Q: What does ML-r2SCAN meta-GGA give for ZnS(001) covered by VPd3?
A: The interfacial energy is 0.97 J m-2.

Task: estimate the ML-r2SCAN meta-GGA result for GaAs(001) covered by NbGa3.
Answer: interfacial energy 1.08 J m-2

Q: What does ML-r2SCAN meta-GGA give for ZnTe(001) covered by TiCr2?
A: The interfacial energy is 0.75 J m-2.

Q: What does ML-r2SCAN meta-GGA give for diamond(001) covered by SrSi?
A: The interfacial energy is 4.00 J m-2.

Q: What does ML-r2SCAN meta-GGA give for AlGaAs2(001) covered by MoPt2Si3?
A: The interfacial energy is 0.83 J m-2.

Task: estimate the ML-r2SCAN meta-GGA result for ErSi on AlN(000-1).
Answer: interfacial energy 1.88 J m-2

Q: What does ML-r2SCAN meta-GGA give for Ga2AsP(110) covered by MoIr3?
A: The interfacial energy is 1.16 J m-2.

Q: What does ML-r2SCAN meta-GGA give for GaAs(110) covered by MoIr3?
A: The interfacial energy is 1.31 J m-2.

Task: estimate the ML-r2SCAN meta-GGA result for NiSb2 on AlN(10-10).
Answer: interfacial energy 2.30 J m-2

Q: What does ML-r2SCAN meta-GGA give for 4H-SiC(0001) covered by HfGa3?
A: The interfacial energy is 1.67 J m-2.

Q: What does ML-r2SCAN meta-GGA give for Ta5Si3 on InAlP2(001)?
A: The interfacial energy is 1.02 J m-2.

Task: estimate the ML-r2SCAN meta-GGA result for Ga2AsP(001) covered by IrGa.
Answer: interfacial energy 0.78 J m-2

Task: estimate the ML-r2SCAN meta-GGA result for AlGaN2(0001) covered by Au3In.
Answer: interfacial energy 1.03 J m-2

Q: What does ML-r2SCAN meta-GGA give for Nb2AlC on AlN(0001)?
A: The interfacial energy is 1.27 J m-2.

Task: estimate the ML-r2SCAN meta-GGA result for Ti2Ga3 on GaSb(001).
Answer: interfacial energy 1.00 J m-2

Task: estimate the ML-r2SCAN meta-GGA result for AlGaN2(0001) covered by LaCu2.
Answer: interfacial energy 0.38 J m-2

Q: What does ML-r2SCAN meta-GGA give for β-Ga2O3(001) covered by TiCu?
A: The interfacial energy is -2.91 J m-2.

Task: estimate the ML-r2SCAN meta-GGA result for 4H-SiC(000-1) covered by IrO2.
Answer: interfacial energy -3.73 J m-2

Task: estimate the ML-r2SCAN meta-GGA result for VCoSi on Si(110), with segregated Li.
Answer: interfacial energy 1.16 J m-2

Q: What does ML-r2SCAN meta-GGA give for BeTe(001) covered by YH2?
A: The interfacial energy is -0.43 J m-2.

Q: What does ML-r2SCAN meta-GGA give for GaP(110) covered by YIr?
A: The interfacial energy is -0.22 J m-2.

Q: What does ML-r2SCAN meta-GGA give for GaSb(001) covered by VRh3?
A: The interfacial energy is 0.32 J m-2.

Q: What does ML-r2SCAN meta-GGA give for Si(001) covered by ScGe, with interfacial In?
A: The interfacial energy is 0.74 J m-2.

Q: What does ML-r2SCAN meta-GGA give for SiGe(110) covered by NbRh?
A: The interfacial energy is -0.10 J m-2.